These calculated values have been blurred a little, so none is exact.

The approximate r2SCAN+rVV10 with HSE06 band edges result for the valence band offset ΔE_v (positive if lower in the top layer) of 1L-BiOCl/1L-phosphorene (remark: this method failed a lab check: barrier for holes) is 2.49 eV.
In the approximate DFT-r2SCAN description of v_{Ti}-mediated W_{Ti} diffusion in anatase TiO2 (-2 charge state), the maximum saddle-point energy of jumps in which the solute moves is 2.3 eV.
Estimated (-2/-4) transition level above the valence band for C on O's site next to Sr on Zr's site in monoclinic ZrO2 (P21/c) (approximate DFT-r2SCAN): about 3.0 eV.
In approximate DFT-HSE06, the E_seg (from bulk Si) associated with Bi in place of Ge or Si at the interface of Ge on Si(001) (1.69×10¹⁴ per cm²) is about 0.07 eV.
The approximate r2SCAN+rVV10 with HSE06 band edges functional places the Φ_Bn for monolayer WSe2 on Pd(110) (remark: this method failed a lab check: a barrier's change between two contacts, against spectra) at 1.14 eV.
As for Si0.25Ge0.75/Si0.75Ge0.25, strained to Si0.25Ge0.75 (001), the valence band offset ΔE_v (positive if lower in the second layer) with approximate HSE06 + spin-orbit coupling comes out at 0.16 eV.
This section concerns Si-site As at the junction of amorphous Ti0.50(Si,Ge)0.50 with Si0.5Ge0.5 (sample no. 13, layer 5, site no. 1, local environment: 3 Ge, 1 Si), whose segregation energy with respect to a bulk site in approximate r2SCAN (VASP, relaxed) is -0.65 eV.
With the approximate DFT-HSE06 functional, the E(impurity in Ge) − E(impurity in Si) for the Ge/Si(111) heterojunction with Br incorporated interstitially at the interface (1.95×10¹⁴ atoms/cm²) (remark: another sort of site lies lower) works out to about -0.5 eV.
For reference, the approximate DFT-HSE06 (+2/0) transition level above the valence band for Si on Al's site next to Te on As's site in zinc-blende AlAs (F-43m) is about 1.09 eV.
In the approximate DFT-r2SCAN description of La3Pt on amorphous Al2O3 (remark: a learned potential made the glass), the unrelaxed work of separation is 3.2 J/m2.
For the conduction band offset ΔE_c (positive if lower in the first layer) of In0.3125Al0.3125Ga0.375P/GaAs0.75P0.25, strained to GaAs0.75P0.25 (001), approximate HSE06 + spin-orbit coupling yields -0.16 eV.
What does approximate DFT-HSE06 give for the E_b for neutral pair from neutral constituents (> 0 is attractive) of Al on Zn's site next to Al on Zn's site in InGaZnO4 (P2/m, an ordered alloy)? -0.6 eV.
As for Mo migration by the vacancy mechanism in Rh (Fm-3m, fcc, on Rh's site, paired with a vacancy of Rh), the activation energy of diffusion with approximate DFT-r2SCAN comes out at 3.9 eV.
Using approximate HSE06 + spin-orbit coupling, we find that the conduction band offset ΔE_c (positive if lower in the first layer) for Al0.4375Ga0.5625As/Al0.5625Ga0.4375P0.8125Sb0.1875, strained to GaAs (001) is about -0.43 eV.
Property: Φ_Bn; system: a Pnnm NiSb2 (010) contact on I41/a SrMoO4 (001) (remark: this method failed a lab check: a barrier's change between two metals on one substrate); approximate r2SCAN+rVV10 with HSE06 band edges value: about 1.64 eV.
With the approximate HSE06 + spin-orbit coupling functional, the electron injection barrier shift for the B-doped a-Ti0.33(Si,Ge)0.67/Si0.5Ge0.5 interface (sample 4, dopant on Si site 2 in layer 1, coordination 2 Ti + 2 Ge + 2 Si) works out to 0.0 eV.
Result for silicon contacted by amorphous Ti0.50Si0.50 (wide sample 7) with Sn in place of Si at site 1 of plane 3 (4 neighboring Si atoms), approximate r2SCAN (VASP, relaxed, force limit: 0.01, spin orbit: False) level, segregation energy with respect to a bulk site: about 0.20 eV.
Our approximate DFT-r2SCAN estimate of the metastable (-1/-2) double acceptor level above the valence band for a scandium vacancy defect in bixbyite Sc2O3 is about -0.07 eV.
